A fitted model's guesses (not first-principles results)

Crystal  Theory  Remark  Energy of formation (E_form) [eV per atom]
a-(SrO)0.328(TiO2)0.294(Ta2O5)0.13(SiO2)0.249  ML-DFT-r2SCAN  a learned potential made the glass  -3.1
a-As21Te61Se18  ML-r2SCAN+D3  a learned potential made the glass  0.1
a-Ga22Ge25Te53  ML-r2SCAN+D3  a learned potential made the glass  -0.1
amorphous Ge32Ga23Te45  ML-r2SCAN+D3  a learned potential made the glass  -0.1
a-Si0.45Mg0.37La0.13Ti0.05O0.782N0.522  ML-DFT-r2SCAN  a learned potential made the glass  -2.3
a-Cu68Y9Ge3Se20  ML-r2SCAN+D3  a learned potential made the glass  -1.2
a-(MgO)0.74(SiO2)0.26  ML-DFT-r2SCAN  a learned potential made the glass  -2.9
amorphous Si69Al31 oxynitride with 20% N  ML-DFT-r2SCAN  a learned potential made the glass  -2.5
a-Ge20Te21Se59  ML-r2SCAN+D3  a learned potential made the glass  -0.1
a-Si0.72Ta0.22Mg0.06O1.046N0.669  ML-DFT-r2SCAN  a learned potential made the glass  -2.1
amorphous Ti60Si31La9 oxide  ML-DFT-r2SCAN  a learned potential made the glass  -3.0
a-(SiO2)0.667(La2O3)0.193(Ta2O5)0.14  ML-DFT-r2SCAN  a learned potential made the glass  -3.2